Learned estimates of DFT results for real and hypothetical materials:

- C12TeF10 (space group P21/m): ML-r2SCAN+rVV10 shifted to the HSE06 gap refractive index in the long-wavelength limit 1.89
- monoclinic Rb₃Bi₄PtAuO₁₅ (space group #15): ML-r2SCAN shifted to the HSE06 gap refractive index in the long-wavelength limit 2.17
- C12H18F4O6 (space group P21212): ML-r2SCAN+rVV10 shifted to the HSE06 gap refractive index in the long-wavelength limit 1.520
- monoclinic Ca₂FeAl₂Si₃O₁₃ (space group #11): ML-r2SCAN+U shifted to the HSE06 gap refractive index in the long-wavelength limit 1.84
- RbTl3Cl4 (space group Cmmm): ML-r2SCAN shifted to the HSE06 gap + SOC refractive index in the long-wavelength limit 1.95
- Li2MnCl4 (space group Pm): ML-r2SCAN+U shifted to the HSE06 gap refractive index in the long-wavelength limit 1.70
- cubic Cs₂PbMnF₆ (space group #225): ML-r2SCAN shifted to the HSE06 gap refractive index in the long-wavelength limit 1.63
- triclinic Si₁₇H₁₂ClFP₂O₂ (space group #2): ML-r2SCAN+rVV10 shifted to the HSE06 gap refractive index in the long-wavelength limit 2.36
- triclinic C₂₈H₁₈N₄O₄S₄ (space group #2): ML-r2SCAN+rVV10 shifted to the HSE06 gap refractive index in the long-wavelength limit 2.14
- tetragonal K₂Li₂Mn₂CdBr₁₂ (space group #121): ML-r2SCAN+U+rVV10 shifted to the HSE06 gap refractive index in the long-wavelength limit 2.27
- monoclinic Na₂Mg₂I₇ (space group #12): ML-r2SCAN+U+rVV10 shifted to the HSE06 gap refractive index in the long-wavelength limit 1.96
- orthorhombic Cs₂OBeCl₆ (space group #46): ML-r2SCAN shifted to the HSE06 gap + SOC refractive index in the long-wavelength limit 1.71
- TlYGeBr6 (space group P312): ML-r2SCAN+rVV10 shifted to the HSE06 gap refractive index in the long-wavelength limit 2.06
- triclinic Ti₂O(PO₄)₂ (space group #2): ML-r2SCAN shifted to the HSE06 gap refractive index in the long-wavelength limit 1.78
- orthorhombic ZnH(OH) (space group #36): ML-r2SCAN+rVV10 shifted to the HSE06 gap refractive index in the long-wavelength limit 1.72
- orthorhombic Sc₄SeS₃I₄ (space group #59): ML-r2SCAN+rVV10 shifted to the HSE06 gap refractive index in the long-wavelength limit 2.40
- cubic MgCo₂S₄ (space group #227): ML-r2SCAN shifted to the HSE06 gap refractive index in the long-wavelength limit 2.94
- monoclinic YPO₃ (space group #11): ML-r2SCAN shifted to the HSE06 gap refractive index in the long-wavelength limit 1.97
- cubic Li₂Ca₂Ti₂NiO₉ (space group #195): ML-r2SCAN shifted to the HSE06 gap refractive index in the long-wavelength limit 2.18
- Be5P6TeAg24 (space group R3): ML-r2SCAN+U shifted to the HSE06 gap refractive index in the long-wavelength limit 3.78
- trigonal Si₂IrUO₆ (space group #143): ML-r2SCAN+U shifted to the HSE06 gap refractive index in the long-wavelength limit 2.06
- trigonal Bi₂SeSCl₂ (space group #156): ML-r2SCAN shifted to the HSE06 gap + SOC refractive index in the long-wavelength limit 2.88
- cubic AlMo₄Te₄S₄ (space group #216): ML-r2SCAN shifted to the HSE06 gap refractive index in the long-wavelength limit 3.36
- triclinic SrCuMg(VO₄)₂ (space group #2): ML-r2SCAN shifted to the HSE06 gap refractive index in the long-wavelength limit 1.95